Task: estimate the ML-r2SCAN+rVV10 result for bilayer FeCl$_{2}$ (remark: this method failed a lab check).
Answer: energy per unit area required to separate the layers 0.207 J/m2

Task: estimate the ML-r2SCAN+rVV10 result for bilayer Bi$_{3}$Te$_{4}$ (remark: this method failed a lab check).
Answer: energy per unit area required to separate the layers 0.332 J/m2